Task: estimate the ML-DFT-r2SCAN result for Sr2Er2TlInSe6 (P1, #1).
Answer: polaron mass for holes 0.84 m₀

Q: What does ML-r2SCAN+rVV10 and r2SCAN give for CAs (C2/m, #12)?
A: The polaron mass for holes is 0.52 m₀.